Calculated results with some random noise added

Formula, Space group, Case, Functional, Remark, Result
beta-Ga2O3, -, magnesium-silicon pair (Mg_Ga–Si_Ga), approximate HSE06 hybrid DFT, -, "pairing energy (neutral defects, positive = bound) 4.03 eV"
monoclinic HfO2, P21/c, nitrogen-silicon pair (N_O–Si_Hf), approximate HSE06 hybrid DFT, N_O–Si_Hf(+4) has rearranged away from the named sites, "pairing energy ((N_O–Si_Hf)^4+ formed from N_O^4+ + Si_Hf^0, positive = bound) 2.41 eV"
ordered Hf0.5Zr0.5O2, Pc, "aluminum-gallium pair (Al_Zr–Ga_Hf), alloy in an ordered configuration", approximate HSE06 hybrid DFT, some electrons of Al_Zr–Ga_Hf(-4) may be the host's own; the host may rearrange around Al_Zr–Ga_Hf(-4); some electrons of Ga_Hf(-3) may be the host's own; the host may rearrange around Ga_Hf(-3), "pairing energy ((Al_Zr–Ga_Hf)^4- formed from Al_Zr^- + Ga_Hf^3-, positive = bound) -0.03 eV"
SiC, P63mc, "H migration by the interstitial mechanism, 4H, charge +1", approximate r2SCAN meta-GGA, -, 2D migration barrier in the (0 0 1) plane 0.28 eV
GaSb, -, gallium-gallium pair (Ga_Sb–Ga_Sb), approximate HSE06 hybrid DFT, Ga_Sb(-1) may not be converged, "pairing energy ((Ga_Sb–Ga_Sb)^3- formed from Ga_Sb^2- + Ga_Sb^-, positive = bound) -0.85 eV"
Nb, -, diffusion of the Re_Nb-V_Nb complex, approximate r2SCAN meta-GGA, -, three-dimensional migration energy 2.08 eV
rutile GeO2, -, "interstitial copper (Cu_i) diffusion, 1+ charge state", approximate r2SCAN meta-GGA, -, migration barrier height along [0 0 1] 0.07 eV
YOF, R-3m, "N migration by the interstitial mechanism, rhombohedral, charge -3", approximate HSE06 hybrid DFT, "In r2SCAN a form with the displaced host atom further from the guest, or the host further rearranged, lies up to 0.5 eV below the lowest compact form; In r2SCAN the search met a form with two or more host atoms on other elements' sites, 1.3 eV under the path's top", 2D migration barrier in the (0 0 1) plane 2.42 eV
α-Al2O3, R-3c, C on Al's site next to Zr on Al's site, approximate HSE06 hybrid DFT, C_Al–Zr_Al(-3) has rearranged away from the named sites; the host may rearrange around C_Al–Zr_Al(-3); C_Al–Zr_Al(-4) has rearranged away from the named sites; the host may rearrange around C_Al–Zr_Al(-4), transition level (3−/4−) above E_v 5.72 eV
CuAu-type In0.5Ga0.5As, -, "arsenic–gallium divacancy (V_As–V_Ga), alloy in an ordered configuration", approximate HSE06 hybrid DFT, v_Ga can rearrange into a lower defect, "pairing energy (neutral defects, positive = bound) 2.35 eV"
α-quartz SiO2, P3221, germanium substitutional on silicon, approximate HSE06 hybrid DFT, -, acceptor level (0/−) above E_v 7.11 eV
anatase TiO2, I41/amd, Mg on Ti's site next to interstitial H, approximate HSE06 hybrid DFT, -, "pairing energy ((Mg_Ti–H_i)^- formed from Mg_Ti^2- + H_i^+, positive = bound) 0.52 eV"
orthorhombic Si2N2O, -, "interstitial manganese (Mn_i) diffusion, neutral charge state, unpaired electrons: 3", approximate r2SCAN meta-GGA, "In HSE06 the form with 5 unpaired electrons is 0.12 eV lower, and its own barrier is 0.47 eV", migration barrier height along [0 0 1] 0.65 eV
Cu, -, diffusion of the Au_Cu-V_Cu complex, approximate r2SCAN meta-GGA, -, three-dimensional migration energy 0.92 eV
cubic Y2O3, Ia-3, calcium-germanium pair (Ca_Y–Ge_Y), approximate HSE06 hybrid DFT, some electrons of Ca_Y–Ge_Y(-3) may be the host's own; some electrons of Ca_Y–Ge_Y(-4) may be the host's own, transition level (3−/4−) above E_v 5.41 eV
AlN, -, germanium-hydrogen pair (Ge_Al–H_i), approximate HSE06 hybrid DFT, -, transition level (0/2−) above E_v 4.86 eV
CaF2, Fm-3m, Na on Ca's site next to interstitial H, approximate HSE06 hybrid DFT, -, "pairing energy (n-type limit, E_F = E_c, positive = bound) -0.34 eV"
rhombohedral perovskite LaAlO3, -, calcium-calcium pair (Ca_La–Ca_La), approximate HSE06 hybrid DFT, -, "pairing energy ((Ca_La–Ca_La)^+ formed from Ca_La^0 + Ca_La^+, positive = bound) 0.45 eV"
zinc-blende InP, F-43m, C on P's site next to a vacancy of In, approximate HSE06 hybrid DFT, C_P–v_In(+3) can rearrange into a lower defect; C_P–v_In(+1) can rearrange into a lower defect; C_P–v_In can rearrange into a lower defect, transition level (3+/+) above E_v 0.12 eV
monoclinic ZrO2, P21/c, Si on Zr's site next to interstitial O, approximate HSE06 hybrid DFT, -, donor level (+/0) above E_v 1.38 eV
GaAs, -, nitrogen-vacancy pair (N_As–V_As), approximate HSE06 hybrid DFT, N_As–v_As can rearrange into a lower defect; v_As can rearrange into a lower defect, "pairing energy ((N_As–V_As)^3+ formed from N_As^0 + V_As^3+, positive = bound) 0.29 eV"
Si, -, "interstitial platinum (Pt_i) diffusion, neutral charge state", approximate r2SCAN meta-GGA, -, three-dimensional migration energy 0.42 eV
zircon-type HfSiO4, -, "interstitial platinum (Pt_i) diffusion, 2+ charge state", approximate r2SCAN meta-GGA, -, migration barrier height along [0 0 1] 1.11 eV
zircon-type ZrSiO4, -, "interstitial fluorine (F_i) diffusion, 1+ charge state", approximate r2SCAN meta-GGA, At the highest saddle the closed shell isn't the lowest electronic state, migration barrier height along [0 1 0] 1.66 eV